# Properties predicted by machine learning for real and hypothetical materials (not calculations)

Calculations on the tetragonal Bi2ThHf(001) surface (space group No. 123) with ML-r2SCAN yield a work function Φ of 3.92 eV.
Calculations on the orthorhombic Sc2Sr2O5(010) surface (space group No. 63) with an ML model of the study of adsorption in HSE06+D4 (starting from r²SCAN's structures) yield an adsorption energy of fluorine from HSE06 with the D4 dispersion correction of 0.30 eV.